Output of a DFT surrogate (not calculations).

ML-DFT (r2SCAN) run on La2 Mg1 O4 [Cmce, No. 64] finished: estimated band gap = 3.6 eV
ML-hybrid DFT (HSE06) run on TeO3 (tellurium trioxide) [P4/nmm, No. 129], (101) face, from the bulk band edges finished: ionization energy = 9.6 eV
ML-r2SCAN+rVV10 run on hexagonal AlB2(0001)/tetragonal CuGaSe2(110) interface (remark: this method failed a lab check) finished: ideal work of separation = 1.0 J m⁻²
ML-PBEsol+U run on Cu1 F14 Hf2 Mn2 [P2_1/m, No. 11] finished: εs = 9
ML-HSE06, on the structure from r2SCAN+rVV10 run on Ca5 Sb2 Te2 [Pmmm, No. 47] finished: high-frequency dielectric constant (HSE06) = 7.5
ML-DFT (r2SCAN) run on Pd2Ge/α-Ga2O3(0001) stack finished: interfacial energy σ = 1.7 J m⁻²
ML-DFT (r2SCAN) run on Ga1 Pd3 Pt2 (11-23) surface [R-3m, No. 166] finished: work function = 5.1 eV
ML-r2SCAN+rVV10 run on C26H26Cu2Cl8O8 [P-1, No. 2] finished: hole effective mass = 11 m_0
ML-DFT (r2SCAN) run on Co1 Ga2 Mo2 [P4/mnc, No. 128] finished: bulk modulus B = 196 GPa
ML-DFT (r2SCAN) run on Ga5W38Zr57 glass (remark: a learned potential made the glass) finished: volumetric mass density = 10.4 g/cm^3
ML-hybrid DFT (HSE06) run on Cu3NbSe4 (copper niobium selenide) [P-43m, No. 215], (110) face, from the bulk band edges finished: ionization energy = 5.2 eV
ML-DFT (r2SCAN) run on SrAuIn4 [Cmcm] finished: estimated band gap = 0.0 eV
ML-DFT (r2SCAN) run on Nb4C2N [P2/m] finished: bulk modulus B = 265 GPa
ML-r2SCAN+rVV10 run on amorphous Si64Bi14Al14B8 oxide (remark: a learned potential made the glass) finished: volumetric mass density = 3.2 g/cm^3
ML-r2SCAN+rVV10 run on O7 Sb2 Sn1 [Cmc2_1, No. 36] finished: hole effective mass = 4 m_0
ML-r2SCAN+rVV10 run on La5 Ru1 Te4 [I4/m, No. 87] finished: modulus of rigidity = 26 GPa
ML-hybrid DFT (HSE06) run on Ca4 Nb2 O9 [P2_1/c, No. 14], lithium on the calcium site (remark: further charges may be stable) finished: (+/0) CTL above the VBM = 1.0 eV
ML-DFT (r2SCAN) run on amorphous Hf41Si33B26 oxide (remark: a learned potential made the glass) finished: static dielectric constant = 8
ML-DFT (PBEsol) run on MnRu3Al2 [Cmmm] finished: modulus of rigidity = 130 GPa
ML-r2SCAN+rVV10 run on C3 Er2 Nb2 [C2/m, No. 12] finished: bulk modulus B = 162 GPa
ML-hybrid DFT (HSE06) run on AlNbO4 (aluminium niobate) [Cmcm, No. 63] finished: estimated band gap = 5.3 eV
ML-DFT (r2SCAN) run on Cr1 Fe3 Zr2 [P6_3/mmc, No. 194], neutral chromium vacancy, Cr-rich regime finished: E_form = 1.8 eV
ML-DFT (r2SCAN) run on Ca2 Se4 Ti1 (010) surface [Cm, No. 8] finished: surface energy γ = 0.5 J m⁻²
ML-r2SCAN+rVV10 run on orthorhombic Ta3N5(001)/TiO2(110) (P4_2/mnm) interface (remark: this method failed a lab check) finished: ideal work of separation = 1.2 J m⁻²